Estimated by a model fitted to DFT

The (Ti_Zr + Cu_i) complex in monoclinic ZrO2 (P2_1/c) was studied in ML-estimated HSE06 hybrid DFT, where its association energy for neutral pair from neutral constituents (> 0 is attractive) equals 1.75 eV.
Within ML-HSE06 hybrid DFT, Ca on Ga's site next to Mn on Ga's site in beta-Ga2O3 (C2/m) is found to have an association energy for neutral pair from neutral constituents (> 0 is attractive) of 1.56 eV.
Within surrogate HSE06 hybrid DFT, F migration by the vacancy mechanism in TiO2 (P42/mnm) (rutile, on O's site, paired with a vacancy of O, charge +1) is found to have a migration barrier of 1.94 eV.
The (K_Hf + v_Hf) complex in monoclinic HfZrO4 (Pc) (chemically ordered alloy) was studied in ML-HSE06 hybrid DFT (remark: shallow levels aren't counted), where its (-/0) defect level above the top of the valence band equals 1.18 eV.
The (Mo_Cd + Be_i) complex in cubic CdTe was studied in ML-predicted HSE06 hybrid DFT, where its association energy for Mo_Cd[0] + Be_i[0] → (Mo_Cd-Be_i)[0] (> 0 is attractive) equals 0.5 eV.
Within surrogate HSE06 hybrid DFT, the (Be_Ga + v_P) complex in zinc-blende GaP (F-43m) is found to have an association energy for Be_Ga[-] + v_P[-] → (Be_Ga-v_P)[2-] (> 0 is attractive) of -0.27 eV.
Within surrogate HSE06 hybrid DFT, the (Ga_Al + N_O) complex in α-Al2O3 (R-3c) (remark: shallow levels aren't counted) is found to have a (3+/4+) defect level above the top of the valence band of 0.11 eV.
Within ML-estimated HSE06 hybrid DFT, the (S_O + Zr_Y) complex in cubic Y2O3 is found to have an association energy for S_O[0] + Zr_Y[0] → (S_O-Zr_Y)[0] (> 0 is attractive) of 0.57 eV.
Interstitial Hf (Hf_i) diffusion in rhombohedral YOF (R-3m) (q = +4) was studied in ML-predicted HSE06 hybrid DFT, where its migration barrier equals 2.32 eV.
The (Si_W + v_W) complex in 2H-WS2 was studied in ML-estimated HSE06 hybrid DFT (remark: shallow levels aren't counted), where its (3-/2-) defect level above the top of the valence band equals 1.29 eV.
As on Si's site next to Li on Si's site in alpha-quartz SiO2 (P3221) was studied in ML-estimated HSE06 hybrid DFT (remark: shallow levels aren't counted), where its (0/+) defect level above the top of the valence band equals 1.35 eV.
Within ML-estimated HSE06 hybrid DFT, C on N's site next to Fe on Al's site in wurtzite AlN (P63mc) (remark: shallow levels aren't counted) is found to have a (0/+) defect level above the top of the valence band of 0.7 eV.
The (v_Ga + As_i) complex in zinc-blende GaAs was studied in ML-HSE06 hybrid DFT (remark: shallow levels aren't counted), where its (0/+) defect level below the bottom of the conduction band equals 1.24 eV.
Interstitial Zn (Zn_i) diffusion in zinc-blende AlAs (F-43m) (q = 0) was studied in estimated r2SCAN meta-GGA, where its migration barrier equals 0.76 eV.
Within ML-estimated HSE06 hybrid DFT, Mg on Si's site next to P on Si's site in diamond cubic Si (Fd-3m) is found to have an association energy for neutral pair from neutral constituents (> 0 is attractive) of 1.97 eV.
Interstitial Pd (Pd_i) diffusion in zinc-blende ZnTe (F-43m) (q = +2) was studied in surrogate r2SCAN meta-GGA, where its migration barrier equals 0.69 eV.